# Properties predicted by machine learning (not first-principles results)

When AgGaTe2 (I-42d) is calculated with ML-r2SCAN and r2SCAN+rVV10, the static dielectric constant is 12.1.